Estimates, from a fitted model

# ML-estimated formation energy [eV/atom]; ML-estimated melting temperature [K]
CaBa₅O₆: -2.9 2061
FePd0.25Br1.75: -0.72 764
CaNi: -0.10 1050
tellurium disulfide: 0.00 567
GaRbBr₄: -1.5 583